Surrogate-model predictions

ML-estimated HSE06 predicts that interstitial N immediately neighbouring Be substituting for Hf in monoclinic HfO2 (remark: shallow levels aren't counted) has a ε(-1/-3) referenced to the valence band edge of 3.49 eV.